ML estimates for possibly hypothetical materials (not simulated directly).

Calculations on Ce2Cu5Zn12 [R-3m, rhombohedral] with ML-r2SCAN yield an unscreened plasma frequency of 3.18 eV.

Calculations on Si0.67Al0.27Sc0.06OxNy glass (N/(N+O) = 0.27) with ML-r2SCAN (remark: a learned potential made the glass) yield a formation energy of -2.43 eV per atom.

Calculations on the (10-14) face of PrGa3 [R-3m, rhombohedral] with ML-r2SCAN yield a work function of 3.76 eV.

Calculations on AlSiS [R-3m, rhombohedral] with ML-DD-RSH-CAM yield a predicted VBM–CBM gap of 1.81 eV.